Rough figures, taken from calculations and perturbed at random.

What does approximate DFT-HSE06 give for the metastable Ec − ε(3−/2−) of an Al-for-La substitution paired with a Ge-for-La substitution in hexagonal lanthanum(III) oxide (P3̄m1, no. 164)? 1.90 eV.
Within the approximate DFT-HSE06 approximation, the metastable Ec − ε(2+/3+) for a F-for-O substitution paired with an O-site vacancy in rutile germanium oxide (P4₂/mnm, no. 136) takes the value about 1.5 eV.
Q: What is the approximate DFT-HSE06 metastable Ec − ε(−/0) for a C-for-B substitution in cubic BN (boron nitride) (F4̄3m, no. 216)? A: 0.47 eV.
Note that the approximate DFT-HSE06 metastable Ec − ε(3+/4+) for a C-for-O substitution paired with an O-site vacancy in alpha-quartz silicon(IV) oxide (P3₂21, no. 154) (remark: the host may rearrange around C_O–v_O(+4); C_O–v_O(+4) may not be converged) is 7.92 eV.
The value we adopt for the approximate DFT-HSE06 metastable Ec − ε(+/2+) of a S-for-O substitution paired with a Sc-for-Hf substitution in monoclinic hafnium dioxide (P2₁/c, no. 14) (remark: a level of S_O–Sc_Hf may be missing) is 4.09 eV.
The approximate DFT-HSE06 prediction for the metastable Ec − ε(−/0) of a Ca-for-Hf substitution paired with Li in an interstitial position in m-hafnium dioxide is about 5.29 eV.
